Estimates, from a fitted model

For each compound: ML-estimated stiffness coefficient C11 [GPa]; ML-estimated θ_D [K]; ML-estimated formation enthalpy [eV/atom]; ML-estimated volume per atom [Å³ per atom]
Au2 Ca1 Cl10 Li2: 27 162 -1.25 24.6
Sr0.0014Ca0.081Mg0.0676Al1.9Fe2.925Si3O12: 300 714 -2.76 9.58
Ga7 O13 Re1: 220 507 -2.09 10.69
In12 Ru4 Y1: 150 258 -0.25 21.4
Rb0.5K0.5NiCl3: 37 204 -1.54 24.5
Fe4 Ga2 O9: 290 583 -1.88 10.47
Cr2 K3 Li1 O8: 52 307 -2.08 15.73
Ba2Ti: 26 123 0.10 43.6
Al0.8Co5.688Y0.632W0.88: 250 371 -0.19 12.91
O4 Sc2 Zn1: 260 600 -3.33 11.83
InTi3: 170 357 -0.19 18.08
Cs7Tl3Br16: 22 106 -1.42 39.4
MnNi2O (Fm-3m): 190 341 -0.83 10.82
Y5Ge2.85Si0.15: 160 324 -0.93 24.7
ErCoBi: 150 220 -0.51 21.5
Zr1.27Cr1.73: 170 326 -0.04 16.49
B1 O11 Pb2 Ru4 Tb1: 280 354 -1.70 11.84
V0.7Cr0.3: 290 433 -0.03 13.23
Fe1 O9 Pb3 Sb2: 160 303 -1.48 13.54
Al2 C1 Ir1 Ta3: 410 359 -0.65 14.24
Hf2 O7 Ti3: 320 481 -3.28 11.31
LaIrF5 (P4/mmm): 110 268 -3.04 14.32
Ta0.0223Nb0.2567Co1.989Mo0.732: 360 468 -0.08 12.34
Mn0.95Te0.05: 150 389 -0.06 13.06